Predictions of a model fitted to DFT for materials that may not exist (not simulated directly)

ML-r²SCAN+rVV10 with HSE06 band edges run on SrMg2As2(0001) (P-3m1)/GeSb2Te4(0001) (R-3m) finished: VBM of SrMg2As2 relative to GeSb2Te4 = 0.22 eV
ML-r²SCAN+rVV10 with HSE06 band edges run on Fm-3m BaF2(111) on I-42m Cu2ZnSiTe4(110) finished: VBM of BaF2 relative to Cu2ZnSiTe4 = -4.75 eV
ML-r²SCAN+rVV10 with HSE06 band edges run on CaO2(001) (I4/mmm)/Cu3NbS4(110) (P-43m) finished: VBM of CaO2 relative to Cu3NbS4 = -1.29 eV
ML-r²SCAN+rVV10 with HSE06 band edges run on Mg3Sb2(10-11) (P-3m1)/MoSe2(0001) (P63/mmc) finished: VBM of Mg3Sb2 relative to MoSe2 = 1.21 eV
ML-r²SCAN+rVV10 with HSE06 band edges run on Bi2Se3(0001) (R-3m)/InAs(100) (F-43m) finished: VBM of Bi2Se3 relative to InAs = -1.01 eV
ML-r²SCAN+rVV10 with HSE06 band edges run on CdCN2(01-12) (R-3m)/Ge(111) (Fd-3m) finished: VBM of CdCN2 relative to Ge = -1.73 eV
ML-r²SCAN+rVV10 with HSE06 band edges run on Pmc21 ScAlN2(110) [wurtzite (10-10)] on I4/mmm CaO2(001) finished: VBM of ScAlN2 relative to CaO2 = 1.43 eV
ML-r²SCAN+rVV10 with HSE06 band edges run on ZnAs2(010) (P21/c)/AgCl(100) (Fm-3m), fit 2 finished: VBM of ZnAs2 relative to AgCl = 1.38 eV
ML-r²SCAN+rVV10 with HSE06 band edges run on CaSe(100) (Fm-3m)/LuN(100) (Fm-3m) finished: VBM of CaSe relative to LuN = -1.05 eV
ML-r²SCAN+rVV10 with HSE06 band edges run on RuAl2(001) (Fddd)/LiCl(100) (Fm-3m) finished: VBM of RuAl2 relative to LiCl = 4.35 eV
ML-r²SCAN+rVV10 with HSE06 band edges run on La2TiO5(001) (Pnma)/HgCdTe2(100) (P-4m2) [zincblende (110)] finished: VBM of La2TiO5 relative to HgCdTe2 = -2.17 eV
ML-r²SCAN+rVV10 with HSE06 band edges run on Al2O3(11-23) (R-3c)/YOF(0001) (R-3m) finished: VBM of Al2O3 relative to YOF = 0.26 eV
ML-r²SCAN+rVV10 with HSE06 band edges run on PbS(110) (Fm-3m)/Ta3N5(110) (Cmcm) finished: VBM of PbS relative to Ta3N5 = 1.07 eV
ML-r²SCAN+rVV10 with HSE06 band edges run on AlGaAs2(001) (P-4m2) [zincblende (100)]/Li2CeP2(0001) (P-3m1) finished: VBM of AlGaAs2 relative to Li2CeP2 = 0.70 eV
ML-r²SCAN+rVV10 with HSE06 band edges run on Rb2PtC2(10-10) (P-3m1)/Sr3As4(110) (Fdd2) finished: VBM of Rb2PtC2 relative to Sr3As4 = 0.24 eV
ML-r²SCAN+rVV10 with HSE06 band edges run on CdS(10-10) (P63mc)/Cu2O(111) (Pn-3m), fit 2 finished: VBM of CdS relative to Cu2O = -0.93 eV